Estimates for ideal, clean interfaces

According to ML-estimated r2SCAN+rVV10, LaZn(110)/Ge2ON2(100) (remark: this method failed a lab check: work of separation) has a work of separation of 3.52 J/m².
At the ML-estimated r2SCAN+rVV10 level, hexagonal Co(10-10)/ScB2(10-11) shows a work of separation of 3.49 J/m².
At the ML-estimated r2SCAN+rVV10 level, fcc Co(100)/Ba2ZnAs2(110) (remark: this method failed a lab check: work of separation) shows a work of separation of 1.22 J/m².
At the ML-estimated r2SCAN+rVV10 level, NbAs(001)/Nb(111) shows a work of separation of 4.64 J/m².
According to ML-estimated r2SCAN+rVV10, NiAl(110)/Pt2Si(112) has a work of separation of 3.46 J/m².
According to ML-estimated r2SCAN+rVV10, Al(100)/NaBr(100) (remark: this method failed a lab check: work of separation) has a work of separation of 0.27 J/m².
According to ML-estimated r2SCAN+rVV10, Fm-3m K2PtCl6(110) on Pnma Bi2S3(100) has a work of separation of 0.16 J/m².
At the ML-estimated r2SCAN+rVV10 level, P63/mmc Cd(0001) on Pm-3m AuZn(110) shows a work of separation of 1.5 J/m².